Estimated by a model fitted to DFT

formula	method	remark	work of separation [J/m2]
TaB(111) [Cmcm]/AuBr(001) [P4₂/ncm] interface	ML-estimated r2SCAN+rVV10	this method failed a lab check: work of separation	0.84